BaSb6O16 [Amm2] | ML-r2SCANh (remark: without LO-TO splitting) | highest zone-center phonon frequency 879 cm⁻¹
Cu₃GeS₂(PS₄)₂ [No. 11] | ML-r²SCAN (remark: without LO-TO splitting) | highest zone-center phonon frequency 587 cm⁻¹
GaPSe₄ [No. 10] | ML-r2SCAN+rVV10 (remark: without LO-TO splitting) | highest zone-center phonon frequency 418 cm⁻¹
Sr2Ge2Se3O [Pmc21] | ML-r2SCAN+rVV10 (remark: without LO-TO splitting) | highest zone-center phonon frequency 563 cm⁻¹
Ga₂CoO₄ [No. 139] | ML-r2SCAN+U (remark: without LO-TO splitting) | highest zone-center phonon frequency 722 cm⁻¹
SrRh₂(MnO₃)₄ [No. 10] | ML-r²SCAN (remark: without LO-TO splitting) | highest zone-center phonon frequency 675 cm⁻¹
Na₃VO₄ [No. 121] | ML-r²SCAN (remark: without LO-TO splitting) | highest zone-center phonon frequency 823 cm⁻¹
BaSrSiO₃(CN₂) [No. 161] | ML-PBE0 (remark: without LO-TO splitting) | highest zone-center phonon frequency 2063 cm⁻¹